Machine-learning estimates, not calculations

ditungsten carbide (101) [Pbcn] on top of Co$_{2}$MnGe(111) [Fm$\bar{3}$m]
functional: ML-predicted r²SCAN+rVV10
interface separation energy: 5 J m⁻²

Pm-3m RbCaF3(110) on P-4m2 Si3Ge(112) [diamond structure (110)]
functional: ML-predicted r²SCAN+rVV10
interface separation energy: 1 J m⁻²

platinum(111) coating on hafnium oxide (110) (polar orthorhombic hafnia structure)
functional: ML-predicted r²SCAN+rVV10
remark: this method failed a lab check: a work of adhesion's change between two substrates
work of interfacial separation per unit area: 1.7 J m⁻²

Pm-3m TbMg(111) on Pm-3m YMg(100)
functional: ML-predicted r²SCAN+rVV10
interface separation energy: 1.9 J m⁻²

silver iodide (100) [F$\bar{4}$3m] on top of lead titanate (110) [Pm$\bar{3}$m]
functional: ML-predicted r²SCAN+rVV10
interface separation energy: 0.4 J m⁻²

Pnnm CuSe2(010) on P63/mmc Co(0001)
functional: ML-predicted r²SCAN+rVV10
interface separation energy: 2.3 J m⁻²

rhenium(0001) [P6$_{3}$/mmc] on top of bismuth trifluoride (101) [Pnma]
functional: ML-predicted r²SCAN+rVV10
remark: this method failed a lab check: work of separation
interface separation energy: 1 J m⁻²

scandium monoselenide (100) [Fm$\bar{3}$m] on top of Ba$_{3}$GeO(010) [Pnma]
functional: ML-predicted r²SCAN+rVV10
remark: this method failed a lab check: work of separation
interface separation energy: 0.8 J m⁻²

Cmcm Pd3Te2(010) on Pnma LaCrO3(110)
functional: ML-predicted r²SCAN+rVV10
remark: this method failed a lab check: work of separation
interface separation energy: 0.9 J m⁻²

cerium(001) coating on B-terminated ditungsten boride (001) (CuAl2 structure)
functional: ML-predicted r²SCAN+rVV10
remark: this method has passed no lab check, and failed one on pairs that react
work of interfacial separation per unit area: 3.7 J m⁻²

LaZn(100) [Pm$\bar{3}$m] on top of molybdenum(111) [Im$\bar{3}$m]
functional: ML-predicted r²SCAN+rVV10
interface separation energy: 3.7 J m⁻²

LaMg$_{3}$(100) [Fm$\bar{3}$m] on top of silicon(100) [Fd$\bar{3}$m]
functional: ML-predicted r²SCAN+rVV10
remark: this method failed a lab check: work of separation
interface separation energy: 2.6 J m⁻²